Surrogate-model predictions

orthorhombic FeAl3Si2 (110) on orthorhombic Te2SO7 (010) by ML-estimated r2SCAN+rVV10 (remark: this method failed a lab check: work of separation) => work of separation 0.62 J/m²
cubic lead (100) on trigonal dititanium oxide (0001) by ML-estimated r2SCAN+rVV10 => work of separation 2.25 J/m²
C2/m Nb2Se(100) on Pm-3m ScRh3(110) by ML-estimated r2SCAN+rVV10 => work of separation 3.27 J/m²
hexagonal dysprosium (10-11) on orthorhombic Zr3AlN (001) by ML-estimated r2SCAN+rVV10 => work of separation 2.6 J/m²